Estimates, from a fitted model

Each compound, then its ML-estimated bandgap [electron volts]
Eu3 O10 Rb1 | 2.2
Fe1.056Cd1.584GeTe2 | 0.71
Ni0.9Sb0.1O | 3.5
La2Ga0.33SbS4.5Se0.5 | 1.8
Fe1 O8 W3 Zn1 | 1.2
Ag2 Hg1 S4 Sn1 | 1.4
BiP3Pb2.97Hg0.03O12 | 3.7
N2 Pb1 Zr1 (Pna21) | 1.5
Pr0.4Tb1.6SO2 | 4.1
Ag3S0.01Sb0.99Se3 | 1.6
LiAl0.3Ga0.7Se2 | 3.3
F12 H6 N2 Se2 Si20 | 2.7
K2Mn3As3 | 0.9
Rb2Nb4S11 | 1.3
Na2SrTa2O7 | 3.8
Ni0.75Cu0.25O | 2.2
TaIr0.92Rh0.08Ge | 1.6
Cs0.94K0.06HgSbSe3 | 1.7
Ge0.95Sn0.05S2 | 3.3
cesium cadmium triiodide | 3.3
Zn0.98Mn0.02Ga2Se4 | 2.4
Bi1 Rb1 S4 Zr1 | 1.5
Br9 Dy2 Rb3 | 4.8
BaSn0.75Ge0.25S2 | 2.3
Ho1 Na1 O10 Te4 | 3.9
W0.95Sb0.05O3 | 2.8
O6 Rb2 Se1 Zr1 | 4.0
As2 Cu2 Se6 Sn1 | 1.0
NaAgAs2S4 (P1) | 2.2
Na2AgBiBr2.9I3.1 | 2.1
Cu0.665In0.635Ge0.36S1.99Se0.01 | 1.9
ZrHg2.5Cd0.5Se2Br6 | 2.3